Estimates, from a fitted model

# ML-estimated energy gap [electron volts]; ML-estimated bulk modulus [GPa]; ML-estimated formation enthalpy [eV/atom]; ML-estimated highest optical phonon frequency [cm^-1]; ML-estimated Debye temperature [K]
Sr3Mn2MoO9 is 1.03 142 -2.65 740 458
In0.6Al0.4Se is 1.36 29.5 -0.74 390 196
TeWNCl4I5 is 1.45 12.2 -0.35 740 114
RbPO6 is 5.39 20.5 -1.29 1200 248
Cu3Mo3P6Rh2S24 is 1.27 32.2 -0.50 650 269
PPtS is 1.22 127 -0.59 520 328
Mg0.22SiMn0.78N2 is 3.73 185 -1.10 970 708
Os0.97Re0.03Se2 is 1.23 170 -0.42 290 339
Ba3Ho2As4S16 is 2.48 31.5 -1.17 450 228
Yb0.94Ca0.06I3 is 2.54 14.4 -1.54 160 111
Ba2ZnCd2(ClO)2 is 2.69 48.2 -2.00 440 218
Ca5Sn1.96Si0.04As6 (Pbam) is 0.72 52 -0.96 290 286
ScAgSe2 is 1.35 61 -1.24 250 216
Cu2ZnSn0.24Ge0.76S4 is 1.96 81 -0.58 390 337
GeSe1.9S0.1 is 2.31 20.0 -0.35 360 182
Te0.79GaSe0.21 is 1.54 34.8 -0.59 290 190
KCaSb is 1.42 24.8 -0.92 200 222
Mg2Ge0.92Si0.08 is 0.70 54 -0.35 270 488
ClInSb2Se4 is 1.37 28.9 -0.47 240 177
Al4CdAs4Te is 1.97 67 -0.54 380 299
CdSe0.97S0.03 (F-43m) is 1.73 53 -0.72 220 183
PbHf0.75Sn0.25S3 is 1.35 39.7 -1.10 360 210
Al2CBr2 is 2.72 32.8 -0.88 850 285
barium nitride (Ba3N2) is 0.82 36.7 -0.67 440 164